Estimates for ideal, clean interfaces

Compound & Functional & Remark & Work of separation (WoS) [J/m²] \\
\hline
Cmcm Zr3AlN(001) on I-4 Ti3Ge(110) & surrogate r2SCAN+rVV10 & - & 2.88 \\
cubic FeNi$_{3}$ (100) on top of tetragonal CuInSe$_{2}$ (101) & surrogate r2SCAN+rVV10 & this method failed a lab check: work of separation & 2.27 \\
bcc W (100) on top of cubic LaTe (100) & surrogate r2SCAN+rVV10 & - & 2.6 \\
orthorhombic NiSi (111) on top of cubic VN (100) & surrogate r2SCAN+rVV10 & - & 2.19 \\